Surrogate-model predictions

## monoclinic HfO2 (P21/c), Mo on Hf's site next to interstitial Cu
ML-HSE06 results
pair binding energy at total charge +3: -0.11 eV

## 4H-SiC, Mg_Si-Pd_C complex
ML-HSE06 results
reaction energy gain for Mg_Si(-2) + Pd_C(0) → Mg_Si–Pd_C(-2): 0.85 eV

## β-Ga2O3, Ag on Ga's site next to Zn on Ga's site
ML-estimated HSE06 results
reaction energy gain for Ag_Ga(-2) + Zn_Ga(-1) → Ag_Ga–Zn_Ga(-3): -0.7 eV